# Values estimated by a neural network for possibly hypothetical materials (not simulated directly)

Crystal  Space group  Functional  Optical birefringence
monoclinic ordered Cd<sub>0.5</sub>Hg<sub>0.5</sub>BiSe<sub>2</sub>Br  Cc, no. 9  ML-r2SCAN and r2SCAN+rVV10  0.377
orthorhombic NbCsB<sub>2</sub>O<sub>6</sub>  Pmn2<sub>1</sub>, no. 31  ML-r²SCAN  0.069
rhombohedral Mg<sub>3</sub>Sb<sub>4</sub>O<sub>6</sub>F<sub>6</sub>  R3, no. 146  ML-r2SCAN+U and HSE06  0.035
monoclinic SnNb<sub>2</sub>ZrAs<sub>2</sub>O<sub>12</sub>  C2/c, no. 15  ML-r2SCAN+U and HSE06  0.140
triclinic RhY<sub>11</sub>F<sub>36</sub>  P1, no. 1  ML-HSE06, of the electrons alone, at long wavelengths  0.017
orthorhombic ZnCaS<sub>2</sub>  Pna2<sub>1</sub>, no. 33  ML-r²SCAN  0.048
cubic ordered Ba<sub>0.125</sub>Sr<sub>0.875</sub>TiO<sub>3</sub>  Pm-3m, no. 221  ML-HSE06  0.000
tetragonal NiBa<sub>2</sub>N<sub>2</sub>  I4/mmm, no. 139  ML-r2SCAN and HSE06  0.387
trigonal MoKSrF<sub>6</sub>  P-31c, no. 163  ML-HSE06  0.035
monoclinic ZnCaO<sub>2</sub>  C2/m, no. 12  ML-r²SCAN  0.054
Nd3MgAlS7  P63  ML-r²SCAN  0.015
rhombohedral BiSrBa<sub>3</sub>O<sub>6</sub>  R-3, no. 148  ML-r²SCAN  0.026
orthorhombic HgAg<sub>2</sub>SeI<sub>2</sub>  Cmc2<sub>1</sub>, no. 36  ML-r2SCAN and r2SCAN+rVV10  0.121
monoclinic Ga<sub>3</sub>Al<sub>3</sub>Sr<sub>4</sub>SO<sub>12</sub>  P2<sub>1</sub>, no. 4  ML-HSE06  0.013
monoclinic SnCs<sub>2</sub>Se<sub>3</sub>  C2/m, no. 12  ML-r2SCAN and r2SCAN+rVV10  0.170
Ca2InTaN4  I-4  ML-HSE06, of the electrons alone, at long wavelengths  0.064